formula & space group & method & result \\
\hline
C11H10N4 & No. 2 & ML-r2SCAN+rVV10 & enthalpy of formation 0.06 eV/atom \\
Ba2Sr(BO3)2 & No. 150 & ML-r²SCAN & incompressibility 74 GPa \\